| formula | method | remark | conduction band step from the first layer to the second layer [eV] |
|---|---|---|---|
| KNbO3/AgSbSe3 on LaAl0.5Sc0.5O3(001) | an ML model of a dielectric-dependent hybrid + spin-orbit coupling | this method failed a lab check | 0.00 |
| interface of KxNa1−xNbO3 (x = 0.5) with PbZrO3 on SrTiO3(001) | an ML model of a dielectric-dependent hybrid + spin-orbit coupling | this method failed a lab check | 1.02 |
| interface of LaInO3 with La0.5Y0.5Al0.25Sc0.75O3 on Ba0.5Sr0.5TiO3(001) | an ML model of a dielectric-dependent hybrid + spin-orbit coupling | this method failed a lab check | 1.24 |
| interface of La0.5Bi0.5Lu0.5Y0.5O3 with KNbO3 on SrTiO3(001) | an ML model of a dielectric-dependent hybrid + spin-orbit coupling | this method failed a lab check | -2.07 |
| YScO3/NaNbO3 on La0.5Y0.5ScO3(001) | an ML model of a dielectric-dependent hybrid + spin-orbit coupling | this method failed a lab check | -3.23 |
| interface of NaxAg1−xTaO3 (x = 0.5) with BaxCa1−xSnO3 (x = 0.5) on BiSc0.25Lu0.75O3(001) | an ML model of a dielectric-dependent hybrid + spin-orbit coupling | this method failed a lab check | -0.62 |
| interface of CaSnO3 with La0.5Y0.5Sc0.5In0.5O3 on CaZrO3(001) | an ML model of a dielectric-dependent hybrid + spin-orbit coupling | this method failed a lab check | 2.51 |
| interface of β-(AlxGa1−x)2O3 (x = 0.375) with β-AlxIn1−xGaO3 (x = 0.75) on β-Al0.5Ga1.5O3(010) | an ML model of a dielectric-dependent hybrid + spin-orbit coupling | this method failed a lab check | -0.30 |
| Ba0.5Pb0.5Hf0.75Ti0.25O3/Ba0.5Pb0.5Hf0.25Ti0.75O3 on SrTiO3(001) | an ML model of a dielectric-dependent hybrid + spin-orbit coupling | this method failed a lab check | -0.86 |
| interface of PbHfxSn1−xO3 (x = 0.75) with SrxCa1−xHfO3 (x = 0.5) on PrScO3(001) | an ML model of a dielectric-dependent hybrid + spin-orbit coupling | this method failed a lab check | 2.08 |
| interface of β-AlGaO3 with β-(AlxGa1−x)2O3 (x = 0.75) on β-In0.5Ga1.5O3(001) | an ML model of a dielectric-dependent hybrid + spin-orbit coupling | this method failed a lab check | 0.35 |
| interface of Ba0.5Ca0.5Hf0.25Sn0.75O3 with KTaO3 on SrZr0.75Sn0.25O3(001) | an ML model of a dielectric-dependent hybrid + spin-orbit coupling | this method failed a lab check | -0.76 |
| interface of BiAlxLu1−xO3 (x = 0.25) with BiGaO3 on Ba0.5Sr0.5TiO3(001) | an ML model of a dielectric-dependent hybrid + spin-orbit coupling | this method failed a lab check | -0.42 |
| interface of Ba0.5Ca0.5Hf0.25Sn0.75O3 with BiGaO3 on BaZr0.25Ge0.75O3(001) | an ML model of a dielectric-dependent hybrid + spin-orbit coupling | this method failed a lab check | -0.48 |
| interface of β-Al0.5In0.25Ga1.25O3 with β-(AlxGa1−x)2O3 (x = 0.625) on β-Al0.5Ga1.5O3(−201) | an ML model of a dielectric-dependent hybrid + spin-orbit coupling | this method failed a lab check | 0.80 |
| PbSn0.75Ti0.25O3/Y0.5Bi0.5ScO3 on SrTiO3(001) | an ML model of a dielectric-dependent hybrid + spin-orbit coupling | this method failed a lab check | 1.20 |
| interface of β-AlxIn1−xGaO3 (x = 0.5) with β-Al1.5In0.25Ga0.25O3 on β-Ga2O3(010) | an ML model of a dielectric-dependent hybrid + spin-orbit coupling | this method failed a lab check | 1.10 |
| SrSnO3/NaTa0.5Nb0.5O3 on PrScO3(001) | an ML model of a dielectric-dependent hybrid + spin-orbit coupling | this method failed a lab check | -0.26 |
| interface of LaxY1−xScO3 (x = 0.5) with CaSnO3 on NaNbO3(001) | an ML model of a dielectric-dependent hybrid + spin-orbit coupling | this method failed a lab check | -2.09 |
| CaSnO3/BaSnO3 on SrTiO3(001) | an ML model of a dielectric-dependent hybrid + spin-orbit coupling | this method failed a lab check | -1.30 |
| interface of BaxSr1−xTiO3 (x = 0.5) with KNbO3 on SrTiO3(001) | an ML model of a dielectric-dependent hybrid + spin-orbit coupling | this method failed a lab check | -0.63 |
| interface of BaxSr1−xHfO3 (x = 0.5) with YLuO3 on KTa0.5Sb0.5O3(001) | an ML model of a dielectric-dependent hybrid + spin-orbit coupling | this method failed a lab check | 1.22 |
| interface of KTaxNb1−xO3 (x = 0.75) with KNbO3 on CaZrO3(001) | an ML model of a dielectric-dependent hybrid + spin-orbit coupling | this method failed a lab check | -0.44 |
| β-Al1.25In0.5Ga0.25O3/β-Al0.25In0.25Ga1.5O3 on β-Al0.25Ga1.75O3(−201) | an ML model of a dielectric-dependent hybrid + spin-orbit coupling | this method failed a lab check | -0.49 |